Surrogate-model predictions

Crystal & Functional & Remark & Work of separation [J m-2] \\
\hline
cubic HfRu(110) deposited on rhombohedral RbLaO2(10-14) & ML-predicted r2SCAN+rVV10 & this method failed a lab check: work of separation & 0.98 \\